Estimated by a model fitted to DFT

Al3Sc(111) on RuO2(101) (rutile structure)
functional: ML-predicted r2SCAN+rVV10
remark: this method has passed no lab check, and failed one on pairs that react
W_sep: 4.17 J/m2

La(111) on Ni2B(112) (CuAl2 structure)
functional: ML-predicted r2SCAN+rVV10
remark: this method has passed no lab check, and failed one on pairs that react
W_sep: 3.6 J/m2

orthorhombic HfSi2(001)/CuAu-I-type MnPt(001) interface
functional: ML-predicted r2SCAN+rVV10
W_sep: 3.45 J/m2

CuPd(110) on a CoSi2(110) substrate
functional: ML-predicted r2SCAN+rVV10
remark: this method has passed no lab check, and failed one on pairs that react
W_sep: 3.72 J/m2